Estimates for ideal, clean interfaces

cubic CdSe(110)/rhombohedral perovskite CsGeI$_{3}$(11$\bar{2}$0) stack | ML-predicted r2SCAN+rVV10 | interface separation energy: 0.3 J m-2
tetragonal Nb$_{5}$Ge$_{3}$(110)/CrSi2-type NbGe$_{2}$(10$\bar{1}$1) stack | ML-predicted r2SCAN+rVV10 | interface separation energy: 3.4 J m-2
orthorhombic AgCuS(110)/orthorhombic FeP$_{2}$(101) stack | ML-predicted r2SCAN+rVV10 | interface separation energy: 1.3 J m-2
tetragonal YB$_{4}$(001)/rhombohedral BaSiF$_{6}$(10$\bar{1}$0) stack | ML-predicted r2SCAN+rVV10 (remark: this method failed a lab check: work of separation) | interface separation energy: 1 J m-2